* single-layer ZrSe2 supported on TiC(100): ML-r2SCAN+rVV10 unrelaxed work of separation 0.54 J/m²
* Ra3Au2Al2S5 (I213), temperature: 300: ML-r2SCAN mean lattice thermal conductivity with one isotope of each element at 300 K by the Boltzmann equation in r2SCAN 0.52 W/(m K)
* GdNi3 (Pmma): ML-r2SCAN estimated band gap 0.00 eV
* Zr/CdTe(110) metal-semiconductor junction: ML-r2SCAN interface energy -0.13 J/m²